Machine-learning estimates, not calculations

Within estimated r2SCAN+rVV10, Co$_2$FeAl(100) on top of Ni$_2$In$_3$(01$\bar{1}$1) is found to have a work of separation (WoS) of 2.73 J/m^2.
Within estimated r2SCAN+rVV10, NiAl(110) on top of WC(11$\bar{2}$0) is found to have a work of separation (WoS) of 3.64 J/m^2.
Within estimated r2SCAN+rVV10, R3m NiS(02-21) on Fm-3m Co2MnSi(110) is found to have a work of separation (WoS) of 2.51 J/m^2.
Within estimated r2SCAN+rVV10, P21/m Ta2Se3(10-1) on Fm-3m TaN(100) is found to have a work of separation (WoS) of 1.24 J/m^2.
Within estimated r2SCAN+rVV10, Mg(0001) on top of Sb$_2$Te$_2$Se(0001) (remark: this method failed a lab check: work of separation) is found to have a work of separation (WoS) of 0.46 J/m^2.
Within estimated r2SCAN+rVV10, Cu(100) on top of CuGaSe$_2$(103) (remark: this method failed a lab check: work of separation) is found to have a work of separation (WoS) of 1.73 J/m^2.
Within estimated r2SCAN+rVV10, Fm-3m Rh(100) on Fm-3m Na2Te(111) (remark: this method failed a lab check: work of separation) is found to have a work of separation (WoS) of 1.1 J/m^2.
Na(100) on top of BiOF(001) was studied in estimated r2SCAN+rVV10 (remark: this method failed a lab check: work of separation), where its work of separation (WoS) equals 0.58 J/m^2.